# Predictions of a model fitted to DFT for real and hypothetical materials (not first-principles results)

We ran ML-HSE06 hybrid DFT on a fluorine substitutional on selenium (FSe) in Ca₅SeS₄ (space group C2/m, No. 12) (remark: further charges may be stable) and found that its (0/1+) thermodynamic transition level above the valence band edge is 3.21 eV.

When C₄H₉CuNO₃ (space group P4/nmm, No. 129) is calculated with ML-r2SCAN+rVV10, the shear modulus is 9.9 GPa.

When C₁₂H₁₉SiO₄ (space group P1̄, No. 2) is calculated with ML-r2SCAN+rVV10, the average electron effective mass is 8.6 mₑ.

When the Li₂₀Sr₁₀SnSi₈O₃₆(O₂)₂(11̄1) surface (space group P1, No. 1) is calculated with ML-r2SCAN meta-GGA, the surface formation energy is 0.94 J/m^2.

We ran ML-r2SCAN+rVV10 on C2/m Ga2O3(100) on Pmn21 AgCd2GaS4(100) (remark: this method failed a lab check) and found that its interfacial work of separation is 0.44 J/m^2.

We ran ML-r2SCAN meta-GGA on amorphous SiO2/HfO2 with an oxide layer of 75% Pb and 25% Sn (remark: a learned potential made the glass; this method failed a lab check; the HfO2 is largely crystalline) and found that its change in threshold voltage is -0.720 V.

When Fm-3m LiBr(100) on I-42d CuInS2(110) is calculated with ML-r2SCAN+rVV10 (remark: this method failed a lab check), the interfacial work of separation is 0.42 J/m^2.

When Ta₂Ag₆Br₃ClF₁₂ (space group Pna2₁, No. 33) is calculated with ML-r2SCAN meta-GGA, the hole effective mass mh* is 3.6 mₑ.